Output of a DFT surrogate for possibly hypothetical materials (not first-principles results)

Crystal  Symmetry  Functional  Remark  Result
CaMgZnAs2(10-1) slab  P2/m, monoclinic  ML-r2SCAN meta-GGA  -  surface energy γ 0.60 J/m^2
amorphous Si79Sr21 oxide  -  ML-r2SCAN+rVV10  a learned potential made the glass  Young's modulus 62 GPa